Values estimated by a neural network.

(100)-oriented orthorhombic PbCaO₃ surface, from the bulk band edges
functional: ML-HSE06 hybrid DFT
ionization potential: 7.38 eV

crystalline Mg₃Mo/a-Al₂O₃ interface, with 4.5 interfacial O atoms per nm²
functional: ML-r2SCAN meta-GGA
remark: a learned potential made the glass; this method failed a lab check
eWF: 3.27 eV

CrN2F8 in C2/m
functional: ML-r2SCAN+rVV10
electron band mass: 12.4 m₀

Hg₂In₁₂ZnTeP₁₂Se₂ in P1̄, no. 2
functional: ML-r2SCAN and r2SCAN+rVV10
ε(0): 14.2

cobalt germanide (Co₅Ge) in P3̄m1, no. 164, (011̄1) surface
functional: ML-r2SCAN meta-GGA
specific surface energy: 2.08 J m⁻²

V3In in R-3m, (0001) surface
functional: ML-r2SCAN meta-GGA
r²SCAN adsorption energy of H: -1.12 eV

Pm3̄m LaPd₃(110)/P4₂/mnm ZnF₂(100) interface
functional: ML-r2SCAN+rVV10 with HSE06 band edges
remark: this method failed a lab check
barrier height Φ_Bn: 0.99 eV

Hf(0001) on Y2Si2O7(110) (thortveitite structure)
functional: ML-r2SCAN+rVV10 with HSE06 band edges
barrier height Φ_Bn: 1.61 eV

β-(AlₓGa₁₋ₓ)₂O₃ (x = 0.625)/β-(InₓGa₁₋ₓ)₂O₃ (x = 0.125) heterostructure, pseudomorphic on β-Al₀.₅In₀.₂₅Ga₁.₂₅O₃(001)
functional: an ML model of a dielectric-dependent hybrid with spin–orbit coupling
remark: this method failed a lab check
ΔE_v (β-Al₁.₂₅Ga₀.₇₅O₃ relative to β-In₀.₂₅Ga₁.₇₅O₃): -0.18 eV

hafnium nitride (Hf₃N₂) in R3̄m, no. 166
functional: ML-r2SCAN meta-GGA
E_f: -1.61 eV per atom

Ti-Rh-Al compound Ti₄RhAl₃ in P3, no. 143, (011̄1) surface
functional: ML-r2SCAN meta-GGA
specific surface energy: 1.93 J m⁻²

Pnma BaI₂(001)/F4̄3m GaAs(110) junction
functional: ML-r2SCAN+rVV10 with HSE06 band edges
ΔE_v (BaI₂ relative to GaAs): -1.36 eV

potassium lithium titanium sulfide (K₂Li₂TiS₄) in P4₂/mcm, no. 132
functional: ML-r2SCAN meta-GGA
E_f: -1.58 eV per atom

ScCsP₂Se₇ in C2/c, no. 15, vacancy on the Se sublattice, defect formation energy minimized over growth conditions
functional: ML-r2SCAN+rVV10 with HSE06 band edges
remark: further charges may be stable
defect formation energy at mid-gap: 0.79 eV

largely disordered TiZr/a-HfO₂ interface, with 2 interfacial O atoms per nm²
functional: ML-r2SCAN meta-GGA
remark: a learned potential made the glass
work of adhesion W_ad for rigid separation: 4.12 J m⁻²

cesium tin selenide (CsSnSe₃) in P1̄, no. 2, interstitial H atom, defect formation energy minimized over growth conditions
functional: ML-r2SCAN+rVV10 with HSE06 band edges
remark: further charges may be stable
defect formation energy at mid-gap: 1.02 eV

film of TiB₂ on GaN(0001)
functional: ML-r2SCAN meta-GGA
interfacial energy: 0.95 J m⁻²

Im3̄m Na(110)/Cmc2₁ Rb₂Se₃(010) stack
functional: ML-r2SCAN+rVV10
remark: this method failed a lab check
work of separation per unit area: 0.68 J m⁻²

NaCaBO3 in P21/c, (111) surface, from the bulk band edges
functional: ML-HSE06 hybrid DFT
ionization potential: 5.86 eV

magnesium hafnium oxide (Mg₂Hf₂O₇) in C2, no. 5
functional: ML-r2SCAN meta-GGA
bulk modulus B: 146 GPa

BaNi₄B₂Al in R3̄m, no. 166
functional: ML-r2SCAN meta-GGA
predicted VBM–CBM gap: 0.00 eV

bismuth cobalt tin oxide (Bi₂CoSnO₆) in P2₁, no. 4
functional: ML-r2SCAN+U
electron band mass: 1.41 m₀

Pnnm CuSe₂(010)/Fm3̄m CsF(110) interface, lattice match 4
functional: ML-r2SCAN+rVV10 with HSE06 band edges
remark: this method failed a lab check
barrier height Φ_Bn: 5.02 eV

C₁₂OBr₁₀ in P1̄, no. 2
functional: ML-r2SCAN meta-GGA
ε(0): 4.61